{"formula": "Pd(111)/1L-HfSe2 contact", "xc": "ML-r²SCAN+rVV10", "ideal work of separation (unrelaxed) [J/m2]": 1.23}
{"formula": "LiMg2Al2AsS4", "sg": "C2/m", "case": "(001) surface", "xc": "ML-r²SCAN+rVV10", "surface energy [J/m2]": 0.39}